Q: What does ML-r2SCAN+rVV10 give for Sr<sub>4</sub>As<sub>3</sub> (space group I-43d, no. 220)?
A: The reflectance (λ = 450 nm) is 32 %.

Q: What does ML-r2SCAN+rVV10 give for TiSiTe4 (space group Cmc21)?
A: The first moment of the normalized phonon density of states is 152 cm^-1.

Task: estimate the ML-r2SCAN result for Gd2TiBi2O8 (space group R-3).
Answer: largest phonon band gap 12 cm^-1

Task: estimate the ML-r2SCAN+U result for PbMn<sub>3</sub>O<sub>8</sub> (space group P6<sub>3</sub>mc, no. 186).
Answer: first moment of the normalized phonon density of states 411 cm^-1

Q: What does ML-r2SCAN give for RuMgCa<sub>4</sub> (space group F-43m, no. 216)?
A: The modulus of elasticity in tension is 37 GPa.

Q: What does ML-r2SCAN give for Al<sub>3</sub>Au<sub>2</sub>PtMg<sub>3</sub> (space group P-62m, no. 189)?
A: The cell volume per atom is 17 Å3/atom.

Task: estimate the ML-r2SCAN result for Rh<sub>4</sub>Ag<sub>2</sub>NiY<sub>13</sub> (space group C2/m, no. 12).
Answer: elastic stiffness constant C<sub>33</sub> 87 GPa

Q: What does ML-r2SCAN give for GaZr<sub>2</sub>La (space group P321, no. 150)?
A: The modulus of elasticity in tension is 81 GPa.

Q: What does ML-r2SCAN+rVV10 give for Bi<sub>2</sub>Sr<sub>2</sub>Ca (space group P-3m1, no. 164) (at a temperature of 300 K)?
A: The median free path ℓ of the phonons that carry heat is 22 nm.

Task: estimate the ML-r2SCAN+rVV10 result for a film of NbC (100) [Fm-3m] on Nb<sub>5</sub>N<sub>6</sub> (10-10) [P6<sub>3</sub>/mcm].
Answer: work function difference (NbC minus Nb<sub>5</sub>N<sub>6</sub>) 0.1 eV

Task: estimate the ML-r2SCAN+rVV10 with HSE06 band edges result for a film of CaSnO<sub>3</sub> (010) [Pnma] on K<sub>3</sub>As (0001) [P6<sub>3</sub>/mmc].
Answer: electron barrier from K<sub>3</sub>As into CaSnO<sub>3</sub> 0.8 eV

Task: estimate the ML-r2SCAN with spin–orbit coupling result for Ga<sub>2</sub>CdGeN<sub>4</sub> (space group P2/m, no. 10).
Answer: k-linear spin-splitting coefficient of the valence band 0.000 eV Å

Q: What does ML-r2SCAN give for Au5Si3 (space group P63/mcm)?
A: The L* value is 84.

Task: estimate the ML-r2SCAN result for dinickel phosphide (space group Fddd, no. 70).
Answer: ratio of bulk modulus to shear modulus 3.6

Task: estimate the ML-r2SCAN result for Ba<sub>2</sub>YC<sub>2</sub>O<sub>6</sub>F<sub>3</sub> (space group Pbcn, no. 60).
Answer: below-gap reflectance 0.060

Q: What does ML-PBEsol+U give for TaMgYCaO<sub>6</sub> (space group Pc, no. 7)?
A: The summed IR intensity ΣI_IR is 9679 km/mol.

Q: What does ML-HSE06 with spin–orbit coupling give for Al0.375Ga0.625As/GaP0.625Sb0.375 on GaAs(001)?
A: The predicted band gap of GaP<sub>0.625</sub>Sb<sub>0.375</sub> is 1.4 eV.

Q: What does ML-r2SCAN+rVV10 with HSE06 band edges give for a Mg substitutional on Ga (Mg<sub>Ga</sub>) in GaTeCl (space group Pnnm, no. 58) (remark: further charges may be stable)?
A: The (0/-) thermodynamic transition level below the conduction band edge is 2.2 eV.

Task: estimate the ML-r2SCAN result for Bi<sub>5</sub>V<sub>2</sub>Zr<sub>2</sub>As (space group Cmcm, no. 63).
Answer: absolute spin polarisation at the Fermi level 1 %

Q: What does ML-r2SCAN with spin–orbit coupling give for Lu<sub>2</sub>CaSe<sub>4</sub> (space group Pnma, no. 62)?
A: The conduction-band spin splitting Δ<sub>c</sub> is 0 meV.

Task: estimate the ML-r2SCAN+U shifted to the HSE06 gap result for PtSrF<sub>5</sub> (space group C2/c, no. 15).
Answer: real refractive index (589 nm) 1.9

Task: estimate the ML-r2SCAN+rVV10 result for a film of K<sub>3</sub>Bi (0001) [P6<sub>3</sub>/mmc] on CuInSe<sub>2</sub> (110) [I-42d].
Answer: shortest film–substrate distance 2.8 Å

Q: What does ML-r2SCAN+rVV10 and r2SCAN give for SnMg<sub>3</sub>Nd<sub>2</sub>S<sub>7</sub> (space group P-1, no. 2)?
A: The largest ω<sub>LO</sub> among the polar modes is 371 cm^-1.

Task: estimate the ML-r2SCAN result for the V_Se[0] defect in Li1 Se2 Sm1 (space group R-3m) (remark: 4f moments left out).
Answer: total magnetic moment difference (cell with one vacancy minus perfect cell) 0.01 μB

Q: What does ML-r2SCAN give for Mg<sub>4</sub>Se<sub>3</sub>In (space group P4/mmm, no. 123)?
A: The square root of the mean-square Fermi velocity is 8 ×10⁵ m/s.

Q: What does ML-r2SCAN give for Ir<sub>8</sub>In<sub>2</sub>Sc<sub>3</sub>Y<sub>3</sub> (space group P4/mmm, no. 123)?
A: The ratio of bulk modulus to shear modulus is 2.4.

Task: estimate the ML-r2SCAN+rVV10 result for Ca<sub>4</sub>SiP<sub>4</sub> (space group P4<sub>2</sub>/nmc, no. 137).
Answer: maximum phonon frequency 473 cm^-1

Q: What does ML-r2SCAN+rVV10 give for a Sb (0001) coating on LiYF<sub>4</sub> (101) (remark: this method failed a lab check)?
A: The adhesion energy W<sub>ad</sub> (capped at twice the metal's surface energy) is 0.21 J/m².

Task: estimate the ML-r2SCAN result for CuZnAs (space group P63mc).
Answer: Debye temperature T<sub>D</sub> 280 K

Q: What does ML-r2SCAN give for AuPt<sub>7</sub>Zn<sub>6</sub>Ti<sub>3</sub> (space group Cmmm, no. 65)?
A: The absorptive part of the interband relative permittivity at 2 eV is 24.

Q: What does ML-r2SCAN+U give for the (110) surface of ZnCrP2O7 (space group C2)?
A: The mean in-plane tensile surface stress is 2.3 N/m.

Q: What does ML-r2SCAN+rVV10 shifted to the HSE06 gap give for Cs3NbSe4 (space group Pnma)?
A: The real refractive index (589 nm) is 2.3.